Approximate values: calculated results with some random noise added.

Our approximate r²SCAN estimate of the upper bound on the 3D migration barrier for N_{i} migration in yttrium aluminium garnet (Ia-3d, No. 230, garnet, 1- charge state) is 1.04 eV.
For a system consisting of Pm-3m RuAl(110) on F-43m AlAs(110) (remark: this method failed a lab check: a barrier's change between two metals on one substrate), the approximate r²SCAN+rVV10 with HSE06 band edges hole Schottky barrier is 0.94 eV.
Next is Ge on Ga's site next to a vacancy of Ga in wurtzite GaN (P63mc), where approximate HSE06 puts the (−1/−2) charge transition level below the CBM at 1.32 eV.
The approximate r²SCAN+rVV10 with HSE06 band edges value of the ΔEv (GaN relative to Lu2O3) for a cubic GaN(100)/Lu2O3(100) heterostructure is 1.57 eV.
For Cu_{i} migration in gallium mononitride (P6_3mc, No. 186, wurtzite, 1+ charge state), the E_mig within the (0 0 1) plane expected from approximate r²SCAN is 0.83 eV.
The value we adopt for the approximate r²SCAN+rVV10 with HSE06 band edges electron Schottky barrier of P-6m2 TaN(10-10) on P-43m Cu3TaTe4(100) (remark: this method failed a lab check: a barrier's change between two metals on one substrate) is 1.5 eV.
The value we adopt for the approximate PBE0 (−4/−5) charge transition level above the VBM of a complex of a tantalum-on-hafnium substitution and an yttrium-on-hafnium substitution in hafnium(IV) oxide (Pca2_1, No. 29) (remark: some electrons of Ta_Hf–Y_Hf(-4) may be the host's own; some electrons of Ta_Hf–Y_Hf(-5) may be the host's own; Ta_Hf–Y_Hf(-5) may not be converged) is about 5.51 eV.
System: an interstitial chlorine atom at the interface of Al0.5Ga0.5As grown on (001)-oriented GaAs (1.56×10¹⁴ per cm²); functional: approximate r²SCAN; energy difference, bulk interstitial in GaAs minus principal interface site: 0.30 eV.
Approximate HSE06 (+1/0) charge transition level above the VBM for Ge on C's site next to Sn on C's site in C (Fd-3m) (remark: Ge_C–Sn_C(+1) may not be converged; Ge_C–Sn_C(0) may not be converged): about 1.83 eV.
In approximate r²SCAN, the upper bound on the 3D migration barrier associated with P_{i} migration in tin(IV) oxide (P4_2/mnm, No. 136, rutile, 5+ charge state) (remark: r2SCAN's barrier changed by +0.60 eV from the smaller supercell to the larger, so it may not be converged in the cell's size) is 3.21 eV.
This section concerns a HgCdTe2(100) [zincblende (110)]/trigonal Si3N4(10-10) heterostructure, whose ΔEv (HgCdTe2 relative to Si3N4) in approximate r²SCAN+rVV10 with HSE06 band edges is 1.19 eV.
Approximate r²SCAN interfacial segregation energy relative to bulk GaN for C substituting for N at the AlN/GaN(0001) heterointerface (2.85×10¹⁴ per cm²): -0.14 eV.
